Cu2CdGeTe4(110) on a WSe2(0001) substrate / ML-r2SCAN+rVV10 with HSE06 band edges / conduction band offset (film relative to the substrate): -0.5 eV
LuVO4(100) on a RbPrSe2(10-14) substrate, lattice match 3 / ML-r2SCAN+rVV10 with HSE06 band edges (remark: 4f levels left out) / conduction band offset (film relative to the substrate): -1.2 eV
Li2AgSb(110) on a Be2C(111) substrate / ML-r2SCAN+rVV10 with HSE06 band edges / conduction band offset (film relative to the substrate): -0.3 eV
P-4m2 AlInAs2(100) [zincblende (110)] on I-42d CuAlS2(101), fit 2 / ML-r2SCAN+rVV10 with HSE06 band edges / conduction band offset (film relative to the substrate): -1.1 eV
RbBr(110) on a RbSmS2(10-14) substrate / ML-r2SCAN+rVV10 with HSE06 band edges (remark: 4f levels left out) / conduction band offset (film relative to the substrate): 0.7 eV
cubic GeTe(100) on a Ga2Te5(121) substrate / ML-r2SCAN+rVV10 with HSE06 band edges / conduction band offset (film relative to the substrate): -0.2 eV
Pnma Nd2S3(101) on Pnma LaYO3(100) / ML-r2SCAN+rVV10 with HSE06 band edges (remark: 4f levels left out) / conduction band offset (film relative to the substrate): -3.3 eV
ferroelectric orthorhombic HfO2(110) on a BaAgP(0001) substrate / ML-r2SCAN+rVV10 with HSE06 band edges / conduction band offset (film relative to the substrate): 0.8 eV
GaGeTe(0001) on an AlGa3N4(010) [wurtzite (11-20)] substrate / ML-r2SCAN+rVV10 with HSE06 band edges / conduction band offset (film relative to the substrate): -1.4 eV
Na2HgO2(110) on a GaP(110) substrate / ML-r2SCAN+rVV10 with HSE06 band edges / conduction band offset (film relative to the substrate): -1.5 eV
In2O3(100) on a c-BN(100) substrate, lattice match 2 / ML-r2SCAN+rVV10 with HSE06 band edges / conduction band offset (film relative to the substrate): -4.6 eV
Fd-3m Si(100) on Fddd SrN6(011) / ML-r2SCAN+rVV10 with HSE06 band edges / conduction band offset (film relative to the substrate): -0.9 eV
Cmc21 BaZnF4(010) on I-42d MgSnAs2(001) / ML-r2SCAN+rVV10 with HSE06 band edges / conduction band offset (film relative to the substrate): 1.2 eV
MgI2(0001) on an AlNbO4(20-1) substrate / ML-r2SCAN+rVV10 with HSE06 band edges / conduction band offset (film relative to the substrate): 0.3 eV
R-3m B6As(10-11) on P63/mmc BN(0001) / ML-r2SCAN+rVV10 with HSE06 band edges / conduction band offset (film relative to the substrate): -2.8 eV
La2SiO5(100) on a ZrMo2O8(001) substrate / ML-r2SCAN+rVV10 with HSE06 band edges / conduction band offset (film relative to the substrate): 3.0 eV
CaMoO4(001) on a La4Ti3O12(10-14) substrate / ML-r2SCAN+rVV10 with HSE06 band edges / conduction band offset (film relative to the substrate): -0.8 eV
Hg2GeSe4(001) on a MgO(100) substrate / ML-r2SCAN+rVV10 with HSE06 band edges / conduction band offset (film relative to the substrate): -4.4 eV
P42/mmc PtS(110) on Fm-3m BaSe(100) / ML-r2SCAN+rVV10 with HSE06 band edges / conduction band offset (film relative to the substrate): -0.4 eV
Fm-3m SrCl2(111) on I4/mcm SrS2(001), fit 3 / ML-r2SCAN+rVV10 with HSE06 band edges / conduction band offset (film relative to the substrate): 2.0 eV
monoclinic Al2O3(100) on a Co3O4(100) substrate / ML-r2SCAN+rVV10 with HSE06 band edges / conduction band offset (film relative to the substrate): 3.3 eV
RbSmO2(0001) on a monoclinic HfO2(10-1) substrate / ML-r2SCAN+rVV10 with HSE06 band edges (remark: 4f levels left out) / conduction band offset (film relative to the substrate): 3.8 eV
monoclinic Al2O3(100) on a BaMoO4(001) substrate / ML-r2SCAN+rVV10 with HSE06 band edges / conduction band offset (film relative to the substrate): 2.2 eV
Pnma GeSe(100) on Fd-3m C(111) / ML-r2SCAN+rVV10 with HSE06 band edges / conduction band offset (film relative to the substrate): -3.3 eV